Estimates for ideal, clean interfaces

Calculations on MgB2(10-11) (P6/mmm) deposited on Bi2Te2Se(0001) (R-3m) with ML-r²SCAN+rVV10 (remark: this method failed a lab check: work of separation) yield a work of separation of 0.58 J/m².

With ML-r²SCAN+rVV10, we obtain for Ir(001) on Sc-ended ScB2(11−21) (aluminium diboride structure) (remark: this method has passed no lab check, and failed one on pairs that react) a work of separation of 4.19 J/m².

Calculations on Sc(0001) on N-ended Ta2N(−12−11) (ε-Fe2N structure) with ML-r²SCAN+rVV10 (remark: this method has passed no lab check, and failed one on pairs that react) yield a work of separation of 4.01 J/m².

With ML-r²SCAN+rVV10, we obtain for IrSi(101) (Pnma) deposited on KPrO2(10-14) (R-3m) (remark: this method failed a lab check: work of separation) a work of separation of 1.04 J/m².

Calculations on Rh(111) (Fm-3m) deposited on TbHg(110) (Pm-3m) with ML-r²SCAN+rVV10 yield a work of separation of 3.76 J/m².

Calculations on Ti5Si3(0001) (P6_3/mcm) deposited on Ge2As2Te5(0001) (P-3m1) with ML-r²SCAN+rVV10 (remark: this method failed a lab check: work of separation) yield a work of separation of 2.41 J/m².

Calculations on ScNi2(100) (Fd-3m) deposited on Mo2N(001) (I4_1/amd) with ML-r²SCAN+rVV10 yield a work of separation of 3.34 J/m².

With ML-r²SCAN+rVV10, we obtain for HfRu(111) (Pm-3m) deposited on K2HgO2(001) (I4/mmm) (remark: this method failed a lab check: work of separation) a work of separation of 2.38 J/m².